Surrogate-model predictions

ML-HSE06 hybrid DFT predicts that Li on Hf's site next to Re on Hf's site in HfO2 (Pca21) has a pairing energy for Li_{Hf}′ + Re_{Hf}^••• → (Li_{Hf}–Re_{Hf})^•• (positive = bound) of 0.99 eV.
surrogate HSE06 hybrid DFT gives antisite Hf on the Zr sublattice adjacent to the Zr vacancy in monoclinic ordered Hf0.5Zr0.5O2 (Pc, no. 7) (compositionally ordered alloy) a pairing energy for Hf_{Zr}^× + V_{Zr}′′ → (Hf_{Zr}–V_{Zr})′′ (positive = bound) of 0.14 eV.